Learned estimates of DFT results for materials that may not exist

Q: What does ML-r²SCAN+rVV10 with HSE06 band edges give for monolayer MoSi2N4 on NiSi2(110) (remark: this method failed a lab check)?
A: The electron barrier is 0.9 eV.